These calculated values have been blurred a little, so none is exact.

Method: approximate hybrid DFT (HSE06); property: association energy (neutral defects, positive means attraction); structure: Ca on Hf's site next to interstitial Li in monoclinic HfO2 (P21/c) (remark: the host may rearrange around Ca_Hf(0)); value: about 4.02 eV.
In this work, the association energy (neutral defects, positive means attraction) for the Si–Sn complex (Si_Ga–Sn_Ga) in GaAs at the approximate hybrid DFT (HSE06) level is about -0.66 eV.
The approximate hybrid DFT (HSE06) value of the association energy (neutral defects, positive means attraction) for the vacancy–H complex (Vac_Ga–H_i) in GaSb is about 1.63 eV.
The approximate hybrid DFT (HSE06) functional places the association energy (neutral defects, positive means attraction) for F on O's site next to N on O's site in alpha-quartz GeO2 (P3121) (remark: F_O–N_O(0) has rearranged away from the named sites) at 3.34 eV.
We report the approximate hybrid DFT (HSE06) association energy (neutral defects, positive means attraction) for the N–N complex (N_C–N_C) in 3C-SiC (F-43m) as about 0.02 eV.
For reference, the approximate hybrid DFT (HSE06) association energy (neutral defects, positive means attraction) for the Al–Sb complex (Al_Ge–Sb_Ge) in rutile GeO2 (P42/mnm) is about 4.06 eV.
The association energy (neutral defects, positive means attraction) for the Ge–N complex (Ge_Si–N_O) in α-quartz SiO2, according to approximate hybrid DFT (HSE06), is about 0.7 eV.
Note on the P–C complex (P_Si–C_i) in 4H-SiC: association energy (neutral defects, positive means attraction) with approximate hybrid DFT (HSE06) is 1.82 eV.
At the approximate hybrid DFT (HSE06) level, the association energy (neutral defects, positive means attraction) for the Ag–Cl complex (Ag_Cd–Cl_Te) in CdTe is about 1.58 eV.
For a system consisting of the Ga–H complex (Ga_Ge–H_i) in Ge, the approximate hybrid DFT (HSE06) association energy (neutral defects, positive means attraction) is 0.7 eV.
We consider the Y–vacancy complex (Y_Al–Vac_N) in AlN, for which the approximate hybrid DFT (HSE06) association energy (neutral defects, positive means attraction) is about 0.94 eV.
